These calculated values have been blurred a little, so none is exact

At the approximate DFT-r2SCAN level, diffusion of interstitial Hf in tetragonal titania (I41/amd) (anatase, charge state +4) shows a barrier to long-range migration in three dimensions of 1.88 eV. According to approximate DFT-HSE06, N_{O}-Si_{Sc} in cubic scandium(III) oxide (Ia-3) has a pair binding energy for N_{O}′ + Si_{Sc}^{•} -> (N_{O}-Si_{Sc})^{×} (energy released on pairing) of 0.99 eV. According to approximate DFT-r2SCAN, Se migration by the vacancy mechanism in Si (Fd-3m) (diamond-cubic, on Si's site, paired with a vacancy of Si, charge 0, unpaired electrons: 2) (remark: If the spin changes on the way, to 0 unpaired electrons, the barrier in r2SCAN could be as low as 2.00 eV; If the spin changes on the way, to 0 unpaired electrons, the barrier in HSE06 could be as low as 2.01 eV) has a barrier to long-range migration in three dimensions of 2.39 eV. At the approximate DFT-HSE06 level, S_{O}-O_{i} in m-hafnium dioxide shows a pair binding energy for S_{O}^{×} + O_{i}′′ -> (S_{O}-O_{i})′′ (energy released on pairing) of 0.51 eV. At the approximate DFT-HSE06 level, Al_{B}-N_{B} in hexagonal boron nitride shows a pair binding energy for EF at midgap (energy released on pairing) of 0.36 eV. At the approximate DFT-HSE06 level, Zr_{Si}-Cu_{i} in low quartz (silicon dioxide) shows a pair binding energy for Zr_{Si}^{×} + Cu_{i}^{•} -> (Zr_{Si}-Cu_{i})^{•} (energy released on pairing) of 0.54 eV. According to approximate DFT-HSE06, V_{Al}-V_{O} in α-aluminium oxide (R-3c) (remark: the host may rearrange around v_Al–v_O(+2); v_Al can rearrange into a lower defect) has a pair binding energy for V_{Al}^{×} + V_{O}^{••} -> (V_{Al}-V_{O})^{••} (energy released on pairing) of 2.06 eV. At the approximate DFT-r2SCAN level, O migration by the interstitial mechanism in AlN (P63mc) (wurtzite, charge 0) shows a barrier to long-range migration in three dimensions of 1.76 eV.